crystal  space group  theory  result
MgO(100)/KNO<sub>3</sub>(11-20) heterojunction  -  ML-r2SCAN+rVV10 with HSE06 band edges  valence band discontinuity ΔE<sub>v</sub> (positive if higher in MgO) 1.89 eV
SrCuHgAs2P  P-6m2  ML-r2SCAN meta-GGA  formation energy from the elements -0.40 eV/atom